Surrogate-model predictions

Ge, phosphorus interstitial migration, +1 charge state by ML-HSE06 → migration barrier 0.47 eV
monoclinic zirconium oxide ZrO2 (P21/c, monoclinic), zinc interstitial migration, monoclinic, +2 charge state by ML-estimated r²SCAN → migration barrier 2.15 eV
rhombohedral lithium tantalum oxide LiTaO3 (R3c, rhombohedral), arsenic interstitial migration, rhombohedral, +5 charge state by ML-estimated HSE06 → migration barrier 3.13 eV
orthorhombic Si2N2O (Cmc21, orthorhombic), ruthenium interstitial migration, orthorhombic, neutral by ML-predicted r²SCAN → migration barrier 0.72 eV
monoclinic hafnium oxide HfO2 (P21/c, monoclinic), ruthenium interstitial migration, monoclinic, +1 charge state by surrogate r²SCAN → migration barrier 3.11 eV
tetragonal tin oxide SnO2 (P42/mnm, tetragonal), niobium interstitial migration, rutile, +5 charge state by ML-r²SCAN → migration barrier 1.1 eV
zinc telluride ZnTe, aluminum interstitial migration, +3 charge state by ML-predicted r²SCAN → migration barrier 1.19 eV
gallium phosphide GaP, vacancy-assisted diffusion of substitutional fluorine on phosphorus sites, +3 charge state by ML-estimated r²SCAN → migration barrier 2.47 eV
cubic scandium oxide Sc2O3 (Ia-3, cubic), vacancy-assisted diffusion of substitutional tungsten on scandium sites, bixbyite, -2 charge state by surrogate HSE06 → migration barrier 3.09 eV
C (Fd-3m), Zr migration by the vacancy mechanism, diamond-cubic, on C's site, paired with a vacancy of C, charge 0 by ML-predicted HSE06 → migration barrier 9.28 eV
cubic SiC (F-43m, cubic), vacancy-assisted diffusion of substitutional lutetium on carbon sites, 3C, +3 charge state by ML-r²SCAN → migration barrier 6.03 eV
Ir, vacancy-assisted diffusion of substitutional iron on iridium sites by surrogate r²SCAN → migration barrier 2.42 eV
cubic nickel silicide NiSi2 (Fm-3m, cubic), vacancy-assisted diffusion of substitutional tin on nickel sites, fluorite-type by surrogate r²SCAN → migration barrier 3.6 eV
monoclinic indium gallium zinc oxide InGaZnO4 (P2/m, monoclinic), silicon interstitial migration, ordered crystalline, neutral by estimated r²SCAN → migration barrier 0.92 eV
cubic BN (F-43m, cubic), aluminum interstitial migration, zinc-blende, -1 charge state by ML-estimated r²SCAN → migration barrier 2.68 eV
Rh, vacancy-assisted diffusion of substitutional hafnium on rhodium sites by estimated r²SCAN → migration barrier 1.97 eV